# Estimates from a network trained on simulations for possibly hypothetical materials (not calculations)

[ML-r2SCAN+rVV10] amorphous Ca75Hf25 oxide (remark: a learned potential made the glass): per-atom formation energy = -3.29 eV per atom
[ML-r2SCAN+rVV10] amorphous SbBS (atomic ratio Sb:B:S = 26:29:45) (remark: a learned potential made the glass): per-atom formation energy = -0.36 eV per atom
[ML-r2SCAN meta-GGA] amorphous Ti92Zr8 (remark: a learned potential made the glass): per-atom formation energy = 0.13 eV per atom
[ML-r2SCAN+rVV10] amorphous Ti–Y–Ta–O (17.6 at.% Ti, 9.5 at.% Y, 6.8 at.% Ta and 66.2 at.% O) (remark: a learned potential made the glass): per-atom formation energy = -3.44 eV per atom
[ML-r2SCAN+rVV10] amorphous B–Mg–Zr–O (17.9 at.% B, 15.8 at.% Mg, 7.9 at.% Zr and 58.4 at.% O) (remark: a learned potential made the glass): per-atom formation energy = -2.97 eV per atom
[ML-r2SCAN+rVV10] amorphous AsTe (atomic ratio As:Te = 7:93) (remark: a learned potential made the glass): per-atom formation energy = 0.13 eV per atom
[ML-r2SCAN+rVV10] amorphous Al–B–O–N (25.8 at.% Al, 17.2 at.% B, 42.2 at.% O and 14.8 at.% N) (remark: a learned potential made the glass): per-atom formation energy = -2.43 eV per atom
[ML-r2SCAN+rVV10] amorphous BN:H (67 at.% B, 15 at.% N and 18 at.% H, 2.004 g/cm3) (remark: a learned potential made the glass): per-atom formation energy = -0.17 eV per atom
[ML-r2SCAN+rVV10] amorphous Ti79Zn21 oxide (remark: a learned potential made the glass): per-atom formation energy = -3.04 eV per atom
[ML-r2SCAN+rVV10] amorphous Zn38Ge29Hf26Sn7 oxide (remark: a learned potential made the glass): per-atom formation energy = -2.27 eV per atom
[ML-r2SCAN+rVV10] amorphous SiN₀.₀₉₉ (2.408 g/cm3) (remark: a learned potential made the glass): per-atom formation energy = 0.12 eV per atom
[ML-r2SCAN meta-GGA] amorphous CoFeB (atomic ratio Co:Fe:B = 46:36:18) (remark: a learned potential made the glass): per-atom formation energy = 0.02 eV per atom
[ML-r2SCAN+rVV10] amorphous B24Si29N27C20 at 2.394 g/cm³ (remark: a learned potential made the glass): per-atom formation energy = -0.30 eV per atom
[ML-r2SCAN meta-GGA] amorphous WZr (atomic ratio W:Zr = 67:33) (remark: a learned potential made the glass): per-atom formation energy = 0.32 eV per atom
[ML-r2SCAN+rVV10] amorphous Li19S73Te8 (remark: a learned potential made the glass): per-atom formation energy = -0.20 eV per atom
[ML-r2SCAN+rVV10] amorphous GeSbS (atomic ratio Ge:Sb:S = 36:26:38) (remark: a learned potential made the glass): per-atom formation energy = -0.07 eV per atom
[ML-r2SCAN+rVV10] amorphous Y–Hf–O–N (37 at.% Y, 6.5 at.% Hf, 32.2 at.% O and 24.3 at.% N) (remark: a learned potential made the glass): per-atom formation energy = -2.84 eV per atom
[ML-r2SCAN meta-GGA] amorphous ZrCuNiW (atomic ratio Zr:Cu:Ni:W = 56:21:19:4) (remark: a learned potential made the glass): per-atom formation energy = -0.09 eV per atom
[ML-r2SCAN+rVV10] amorphous GeSbTeS (atomic ratio Ge:Sb:Te:S = 26:8:31:35) (remark: a learned potential made the glass): per-atom formation energy = -0.11 eV per atom
[ML-r2SCAN+rVV10] amorphous Ta41H59 at 1.716 g/cm³ (remark: a learned potential made the glass): per-atom formation energy = -0.17 eV per atom
[ML-r2SCAN+rVV10] amorphous Nb–Al–O (21.1 at.% Nb, 10.4 at.% Al and 68.5 at.% O) (remark: a learned potential made the glass): per-atom formation energy = -2.94 eV per atom
[ML-r2SCAN+rVV10] amorphous Ba–La–O (41 at.% Ba, 7.2 at.% La and 51.8 at.% O) (remark: a learned potential made the glass): per-atom formation energy = -2.90 eV per atom
[ML-r2SCAN+rVV10] amorphous Si–Ta–Nb–O–N (14.7 at.% Si, 10.3 at.% Ta, 6.3 at.% Nb, 64.6 at.% O and 4.1 at.% N) (remark: a learned potential made the glass): per-atom formation energy = -2.83 eV per atom
[ML-r2SCAN+rVV10] amorphous Hf–Si–W–O (20.1 at.% Hf, 9.4 at.% Si, 2.9 at.% W and 67.6 at.% O) (remark: a learned potential made the glass): per-atom formation energy = -3.29 eV per atom